# Properties predicted by machine learning for possibly hypothetical materials (not simulated directly)

- Ag₈V₄Rb₃CsS₁₆ (space group Ama2), at 300 K: ML-r2SCAN+rVV10 κ_lat without phonon-isotope scattering 0.288 W m⁻¹ K⁻¹
- Ca₄GeS₅ (space group I4), neutral S-site vacancy (VS), S-rich: ML-r2SCAN+rVV10 formation enthalpy 4.26 eV
- Bi₃InNa (space group R3m): ML-r2SCAN+rVV10 estimated VBM–CBM gap 0.00 eV
- amorphous Sm0.9Ti0.1O1.55 on GaN: ML-r2SCAN with hybrid band edges (remark: a learned potential made the glass; this method failed a lab check; 4f levels left out) conduction-band edge of Sm₀.₉Ti₀.₁O₁.₅₅ above that of GaN 1.41 eV
- amorphous Al68Si18Mg14 oxide: an ML model of a learned potential mass density 2.78 g/cm³
- CdBa₄Te₅ (space group I4/mmm): ML-r2SCAN+rVV10 ΔHf -1.74 eV atom⁻¹
- NiSrGe(001) slab (space group C2/m): ML-RPBE CO adsorption energy (RPBE) -0.63 eV
- VTeO4 (space group P21/c), at 300 K: ML-r2SCAN+U+rVV10 κ_lat without phonon-isotope scattering 5.7 W m⁻¹ K⁻¹
- HfV2Co (space group P21/m), (100) surface: an ML model of the study of adsorption in HSE06 (starting from r2SCAN's structures) HSE06 ΔE_ads(F) -2.43 eV
- silver zinc tin sulfide (space group I4₁/acd), neutral Ag-site vacancy (VAg), Ag-rich: ML-r²SCAN formation enthalpy 0.80 eV
- TiAl(101) on top of MgSiN₂(100): ML-r2SCAN+rVV10 with HSE06 band edges electron Schottky barrier 2.63 eV
- Mg₂GeO₄(110) deposited on La₂Hf₂O₇(110): ML-r2SCAN+rVV10 with HSE06 band edges valence-band edge of Mg₂GeO₄ above that of La₂Hf₂O₇ -1.05 eV
- junction between β-Al₀.₅In₀.₂₅Ga₁.₂₅O₃ and β-Al₁.₂₅In₀.₅Ga₀.₂₅O₃ on a (001) β-Al₀.₂₅Ga₁.₇₅O₃ substrate: an ML model of a dielectric-dependent hybrid + spin-orbit coupling (remark: this method failed a lab check) conduction-band edge of β-Al₁.₂₅In₀.₅Ga₀.₂₅O₃ above that of β-Al₀.₅In₀.₂₅Ga₁.₂₅O₃ 0.23 eV
- Ta(110) on top of LaPO₄(010): ML-r2SCAN+rVV10 with HSE06 band edges electron Schottky barrier 2.89 eV
- GeSiO₄ (space group P3₁21), Ni dopant on a Ge site (NiGe): ML-r2SCAN with HSE06 band edges (remark: further charges may be stable) (+/0) charge transition level above the VBM 1.17 eV
- TiGe₃N₄ (space group Aea2): ML-HSE estimated VBM–CBM gap 1.25 eV
- Au₁₈Pd₆FeV₂ (space group C2/m): ML-r²SCAN shear modulus 36.2 GPa
- In₁₇Sc₂ (space group R3̄m): ML-r²SCAN ωp 4.64 eV
- LaMoN3 (space group Cm): ML-r²SCAN ΔHf -1.07 eV atom⁻¹
- BeZnTe₂ (space group R3m), temperature: 300: ML-r²SCAN isotopically pure average lattice thermal conductivity at 300 K (r2SCAN, BTE) 24.7 W m⁻¹ K⁻¹
- Mg₂Ba₂B₂SO₁₀ (space group P3): ML-r²SCAN εs 9.4
- Ag(001) on SiO2(101) (α-cristobalite structure): ML-r2SCAN+rVV10 (remark: this method failed a lab check) work of separation W_sep 0.30 J/m^2
- CuSeO₄·5H₂O(011) slab (space group P1̄), from the bulk band edges: ML-r2SCAN+rVV10 E_vac − E_VBM 6.39 eV
- ReHfAs(0001) slab (space group P6̄2m): ML-r²SCAN electron work function 4.47 eV
- amorphous Fe57Hf23Mo5B15: ML-r²SCAN (remark: a learned potential made the glass) formation energy -0.01 eV atom⁻¹
- junction between La₀.₅Bi₀.₅ScO₃ and NaTa₀.₅Sb₀.₅O₃ on a (001) AgTaO₃ substrate: an ML model of a dielectric-dependent hybrid + spin-orbit coupling (remark: this method failed a lab check) conduction-band edge of NaTa₀.₅Sb₀.₅O₃ above that of La₀.₅Bi₀.₅ScO₃ 0.00 eV
- silicon diselenide (space group I4̄2d), Si antisite on the Se site (SiSe): ML-r2SCAN with HSE06 band edges (remark: further charges may be stable) (0/-) charge transition level above the VBM 1.94 eV
- Pt₂PdSrO₆ (space group Cmmm): ML-r²SCAN shear modulus 64 GPa
- W₂ScC₃ (space group C2/m): ML-r2SCAN, quasi-harmonic to first order αV/3 at 300 K (r2SCAN) 6.1 ppm/K
- Al7Ag3Ru48W15 (space group I4mm): ML-r²SCAN ΔHf -0.13 eV atom⁻¹
- bilayer LiAuI4: ML-r2SCAN+rVV10 (remark: this method failed a lab check) ideal work of separation 0.247 J/m^2
- La2Th4Sn2O15 (space group P-3m1), (0001) surface: an ML model of the study of adsorption in HSE06+D4 (starting from r2SCAN's structures) E_ads of H₂O (HSE06+D4) -0.84 eV